Zr$_{14}$Al$_{3}$Ge$_{3}$C(001) surface (Amm2) by an ML model of the study of adsorption in HSE06 (starting from r²SCAN's structures) → H adsorption energy (HSE06) -1.35 eV
LaMg$_{5}$Sb$_{4}$(0001) surface (P$\bar{3}$m1) by ML-RPBE → *OH adsorption energy ΔE from RPBE -1.47 eV
SiS(10$\bar{1}$1) surface (P$\bar{6}$m2) by ML-r²SCAN → E$_{ads}$(H) from r2SCAN -0.10 eV
Sc$_{5}$MgGa$_{3}$(10$\bar{1}$0) surface (P6$_{3}$/mcm) by ML-RPBE → ΔE_H (RPBE) -1.11 eV
Ca$_{3}$La$_{10}$Y$_{5}$Bi$_{8}$Se$_{10}$(001) surface (Immm) by an ML model of the study of adsorption in HSE06 (starting from r²SCAN's structures) → S adsorption energy (HSE06) -1.56 eV
Mo$_{2}$O(11$\bar{2}$1) surface (P$\bar{3}$1m) by an ML model of the study of adsorption in HSE06+D4 (starting from r²SCAN's structures) → ΔE$_{ads}$(CO) at the HSE06-D4 level -2.52 eV
YAlO3 (C2/m), (001) surface by an ML model of the study of adsorption in HSE06 (starting from r²SCAN's structures) → F adsorption energy (HSE06) 0.60 eV
Zr$_{4}$Ta$_{15}$TiC$_{11}$(201) surface (P1) by an ML model of the study of adsorption in HSE06+D4 (starting from r²SCAN's structures) → Cl adsorption energy (HSE06+D4) -3.13 eV
Zr$_{3}$ThN$_{2}$(10$\bar{1}$2) surface (P$\bar{3}$m1) by an ML model of the study of adsorption in HSE06+D4 (starting from r²SCAN's structures) → ΔE$_{ads}$(OH) at the HSE06-D4 level -2.70 eV
Ir$_{3}$Pd$_{13}$Bi$_{16}$(001) surface (P2/m) by ML-RPBE → ΔE_S (RPBE) -0.19 eV
SrP$_{2}$(210) surface (Pnma) by ML-r²SCAN → *NH$_{3}$ adsorption energy ΔE from r2SCAN -0.87 eV
Dy2ZnTiO6 (P21/c), (001) surface by an ML model of the study of adsorption in HSE06 (starting from r²SCAN's structures) → E$_{ads}$ of OH (HSE06) 1.20 eV
ScW2In2C2 (P63/mmc), (0001) surface by ML-RPBE → ΔE_N (RPBE) 0.91 eV
Si$_{4}$ZnAl$_{5}$(11$\bar{2}$0) surface (P$\bar{3}$m1) by an ML model of the study of adsorption in HSE06+D4 (starting from r²SCAN's structures) → Cl adsorption energy (HSE06+D4) -1.67 eV
CrGeNbO$_{6}$(110) surface (P4$_{2}$nm) by an ML model of the study of adsorption in HSE06 (starting from r²SCAN's structures) → E$_{ads}$ of CO (HSE06) -0.62 eV
Co$_{3}$Al$_{5}$(010) surface (Cmmm) by ML-RPBE → ΔE_S (RPBE) -1.70 eV
GePt$_{7}$(001) surface (Pmma) by ML-RPBE → ΔE_H (RPBE) -0.42 eV
LaNi$_{4}$As$_{3}$(102) surface (P4/mmm) by ML-RPBE → *OH adsorption energy ΔE from RPBE -0.51 eV
MgZnGe$_{2}$P$_{4}$(310) surface (I$\bar{4}$) by an ML model of the study of adsorption in HSE06+D4 (starting from r²SCAN's structures) → ΔE$_{ads}$(CO) at the HSE06-D4 level -0.63 eV
ScTiCo$_{6}$(110) surface (Fm$\bar{3}$m) by ML-r²SCAN → *OH adsorption energy ΔE from r2SCAN -1.80 eV
Cu$_{7}$Mo$_{12}$Se$_{16}$(001) surface (P1) by an ML model of the study of adsorption in HSE06+D4 (starting from r²SCAN+rVV10's structures) → ΔE$_{ads}$(CO) at the HSE06-D4 level -1.18 eV
Sr$_{3}$InP$_{3}$(100) surface (Pnma) by ML-RPBE → ΔE_H (RPBE) 0.37 eV
GeZr$_{3}$O(111) surface (Pm$\bar{3}$m) by an ML model of the study of adsorption in HSE06+D4 (starting from r²SCAN's structures) → H adsorption energy (HSE06+D4) -1.24 eV
TiO(SO$_{3}$) (R$\bar{3}$m), (11$\bar{2}$0)-oriented surface by ML-r²SCAN → E$_{ads}$(O) from r2SCAN 2.04 eV